Hf3Zn2Se7O19 (P21) by ML-r2SCAN and r2SCAN+rVV10 => static relative permittivity 9.3
amorphous Zr0.81Ti0.15Hf0.04O2 by ML-r²SCAN (remark: a learned potential made the glass) => low-frequency dielectric constant 24.4
BaZrAs2 (P21/m, monoclinic) by ML-r²SCAN => estimated band-gap energy 0.00 eV
amorphous Ga0.16Ge0.04As0.06S0.74 by ML-HSE (remark: a learned potential made the glass) => estimated gap without tail states 2.42 eV